Formula	Theory	Remark	Electron barrier [eV]
I41/amd Sn(110) on I-43d Bi4Si3O12(100), fit 4	ML-r2SCAN+rVV10 with HSE06 band edges	this method failed a lab check	1.96
R-3m LiPb(01-12) on Pnnm OsP2(001)	ML-r2SCAN+rVV10 with HSE06 band edges	this method failed a lab check	0.76
P-3m1 PtSe2 (0001)/F-43m AlAs (100) interface	ML-r2SCAN+rVV10 with HSE06 band edges	this method failed a lab check	1.45
P4/mmm TiAl(110) on P4/nmm SnO(001)	ML-r2SCAN+rVV10 with HSE06 band edges	this method failed a lab check	-0.17
Fd-3m MgCu2 (110)/Fm-3m CdF2 (110) interface, coincidence cell 2	ML-r2SCAN+rVV10 with HSE06 band edges	this method failed a lab check	0.09
Fm-3m TaC (100)/Fm-3m LiBr (100) interface	ML-r2SCAN+rVV10 with HSE06 band edges	this method failed a lab check	2.57
C2/m Ni3Sn4 (100)/P6_3/mmc Al5C3N (0001) interface	ML-r2SCAN+rVV10 with HSE06 band edges	this method failed a lab check	0.81
P4/mmm TiAl(101) on R-3m Bi2Te2Se(0001), fit 2	ML-r2SCAN+rVV10 with HSE06 band edges	this method failed a lab check	-0.77